Estimated by a model fitted to DFT

We ran estimated HSE06 hybrid DFT on a Cu–La defect pair (Cu<sub>i</sub>–La<sub>Hf</sub>) in ferroelectric orthorhombic hafnium(IV) oxide (remark: shallow levels aren't counted) and found that its (+1/+2) charge transition level above the VBM is 0.77 eV.
When a Mo–Cl defect pair (MoZr–ClO) in monoclinic zirconium(IV) oxide in No. 14 is calculated with ML-estimated HSE06 hybrid DFT (remark: shallow levels aren't counted), the (-2/-1) charge transition level above the VBM is 5.01 eV.
We ran estimated HSE06 hybrid DFT on S on O's site next to W on Ga's site in beta-Ga2O3 in C2/m (remark: shallow levels aren't counted) and found that its (+3/+5) charge transition level above the VBM is 0.83 eV.
When a B–Al defect pair (BGe–AlGe) in alpha-quartz germanium(IV) oxide is calculated with surrogate HSE06 hybrid DFT (remark: shallow levels aren't counted), the acceptor ionization energy (-1/0) is 1.91 eV.
We ran ML-predicted HSE06 hybrid DFT on Hf on Sn's site next to W on Sn's site in rutile SnO2 in P42/mnm (remark: shallow levels aren't counted) and found that its (0/+1) charge transition level above the VBM is 2.77 eV.
When a Zr–Sc defect pair (ZrSi–ScSi) in alpha-quartz silicon(IV) oxide in No. 154 is calculated with ML-HSE06 hybrid DFT (remark: shallow levels aren't counted), the acceptor ionization energy (-1/0) is 1.9 eV.
When a F–Cl defect pair (FC–ClSi) in 4H-carborundum is calculated with ML-estimated HSE06 hybrid DFT (remark: shallow levels aren't counted), the (+1/+2) charge transition level above the VBM is 1.33 eV.
When a Ta–P defect pair (TaLa–PLa) in A-type lanthanum sesquioxide is calculated with ML-HSE06 hybrid DFT (remark: shallow levels aren't counted), the acceptor ionization energy (-1/0) is 4.33 eV.